Machine-learning estimates, not calculations

Task: estimate the ML-predicted r2SCAN+rVV10 result for a film of body-centered cubic W(110) on cubic CuBr(110) (remark: this method failed a lab check: work of separation).
Answer: work of separation 1.85 J/m^2

Task: estimate the ML-predicted r2SCAN+rVV10 result for a film of cubic Cu$_3$VS$_4$(100) on cubic LaN(100).
Answer: work of separation 1.44 J/m^2

Q: What does ML-predicted r2SCAN+rVV10 give for a film of hexagonal PdTe(0001) on hexagonal BeO(11$\bar{2}$0) (remark: this method failed a lab check: work of separation)?
A: The work of separation is 0.37 J/m^2.

Q: What does ML-predicted r2SCAN+rVV10 give for a film of δ-TaNi$_3$(010) on monoclinic As$_2$Se$_3$(010) (remark: this method failed a lab check: work of separation)?
A: The work of separation is 2.56 J/m^2.